Estimated by a model fitted to DFT

surrogate r2SCAN+rVV10 predicts that an Al(100) [Fm3̄m]/Ti₃Al(202̄1) [P6₃/mmc] junction has a work of separation of 3.6 J/m².

surrogate r2SCAN+rVV10 predicts that a ScSb(100) [Fm3̄m]/TiRu(110) [Pm3̄m] junction has a work of separation of 2.7 J/m².